# Surrogate-model predictions for real and hypothetical materials

ML-r²SCAN+rVV10 gives bilayer BiOI (remark: this method failed a lab check) a work of separation W$_{sep}$ of 0.270 J m-2. ML-r²SCAN+rVV10 predicts that Nb$_2$PdTe$_6$ (2L) (remark: this method failed a lab check) has a work of separation W$_{sep}$ of 0.360 J m-2. ML-r²SCAN+rVV10 predicts that ZnTl$_2$Se$_4$ (2L) (remark: this method failed a lab check) has a work of separation W$_{sep}$ of 0.323 J m-2. ML-r²SCAN+rVV10 gives CdCl$_2$O$_6$ (2L) (remark: this method failed a lab check) a work of separation W$_{sep}$ of 0.341 J m-2. ML-r²SCAN+rVV10 predicts that GaNH$_3$F$_3$ (2L) (remark: this method failed a lab check) has a work of separation W$_{sep}$ of 0.538 J m-2. ML-r²SCAN+rVV10 gives ZrCl$_2$ (2L) (remark: this method failed a lab check) a work of separation W$_{sep}$ of 0.251 J m-2. ML-r²SCAN+rVV10 gives ZrTeS$_4$ (2L) (remark: this method failed a lab check) a work of separation W$_{sep}$ of 0.254 J m-2. ML-r²SCAN+rVV10 predicts that Bi$_2$O$_3$ (2L) (remark: this method failed a lab check) has a work of separation W$_{sep}$ of 0.414 J m-2. ML-r²SCAN+rVV10 gives AgSiSO$_3$F$_3$ (2L) (remark: this method failed a lab check) a work of separation W$_{sep}$ of 0.219 J m-2. ML-r²SCAN+rVV10 gives bilayer TiVSe4 (remark: this method failed a lab check) a work of separation W$_{sep}$ of 0.349 J m-2. ML-r²SCAN+rVV10 predicts that TaNiTe$_5$ (2L) (remark: this method failed a lab check) has a work of separation W$_{sep}$ of 0.347 J m-2. ML-r²SCAN+rVV10 predicts that TaSe$_2$Cl$_2$ (2L) (remark: this method failed a lab check) has a work of separation W$_{sep}$ of 0.234 J m-2. ML-r²SCAN+rVV10 gives Li$_2$Pt(OH)$_6$ (2L) (remark: this method failed a lab check) a work of separation W$_{sep}$ of 0.720 J m-2. ML-r²SCAN+rVV10 gives PtI$_2$ (2L) (remark: this method failed a lab check) a work of separation W$_{sep}$ of 0.313 J m-2. ML-r²SCAN+rVV10 gives CoSe (2L) (remark: this method failed a lab check) a work of separation W$_{sep}$ of 0.380 J m-2. ML-r²SCAN+rVV10 gives GeSe$_2$S$_6$ (2L) (remark: this method failed a lab check) a work of separation W$_{sep}$ of 0.260 J m-2. ML-r²SCAN+rVV10 gives SnCPH$_3$O$_3$ (2L) (remark: this method failed a lab check) a work of separation W$_{sep}$ of 0.205 J m-2. ML-r²SCAN+rVV10 predicts that NiC$_2$N$_2$Se$_2$ (2L) (remark: this method failed a lab check) has a work of separation W$_{sep}$ of 0.231 J m-2. ML-r²SCAN+rVV10 gives bilayer FeCl3 (remark: this method failed a lab check) a work of separation W$_{sep}$ of 0.192 J m-2. ML-r²SCAN+rVV10 gives bilayer RePS3 (remark: this method failed a lab check) a work of separation W$_{sep}$ of 0.297 J m-2. ML-r²SCAN+rVV10 predicts that NbSe$_2$I$_2$ (2L) (remark: this method failed a lab check) has a work of separation W$_{sep}$ of 0.232 J m-2. ML-r²SCAN+rVV10 gives CuAu (2L) (remark: this method failed a lab check) a work of separation W$_{sep}$ of 0.455 J m-2. ML-r²SCAN+rVV10 predicts that MnBr$_2$ (2L) (remark: this method failed a lab check) has a work of separation W$_{sep}$ of 0.195 J m-2. ML-r²SCAN+rVV10 predicts that VCl$_2$ (2L) (remark: this method failed a lab check) has a work of separation W$_{sep}$ of 0.203 J m-2. ML-r²SCAN+rVV10 predicts that ZrTeS (2L) (remark: this method failed a lab check) has a work of separation W$_{sep}$ of 0.283 J m-2. ML-r²SCAN+rVV10 predicts that AlIO$_2$ (2L) (remark: this method failed a lab check) has a work of separation W$_{sep}$ of 0.396 J m-2. ML-r²SCAN+rVV10 gives HfNI (2L) (remark: this method failed a lab check) a work of separation W$_{sep}$ of 0.277 J m-2. ML-r²SCAN+rVV10 predicts that CdC$_4$O$_2$H$_4$Cl$_2$ (2L) (remark: this method failed a lab check) has a work of separation W$_{sep}$ of 0.287 J m-2. ML-r²SCAN+rVV10 gives Bi$_2$Te$_3$ (2L) (remark: this method failed a lab check) a work of separation W$_{sep}$ of 0.301 J m-2. ML-r²SCAN+rVV10 gives bilayer BiPSe4 (remark: this method failed a lab check) a work of separation W$_{sep}$ of 0.250 J m-2. ML-r²SCAN+rVV10 predicts that bilayer TiTeS (remark: this method failed a lab check) has a work of separation W$_{sep}$ of 0.319 J m-2. ML-r²SCAN+rVV10 predicts that CaCl$_2$ (2L) (remark: this method failed a lab check) has a work of separation W$_{sep}$ of 0.194 J m-2.